# ML estimates for real and hypothetical materials (not calculations)

Calculations on a-Al54Hf24Ni22 with ML-DFT (r2SCAN) (remark: a learned potential made the glass; the modulus is about 15% above a fully relaxed glass's) yield a tensile modulus of 130 GPa.
With ML-r²SCAN+U+rVV10, we obtain for CuMn2O8 (P-3) a CBM effective mass of 5.7 m_0.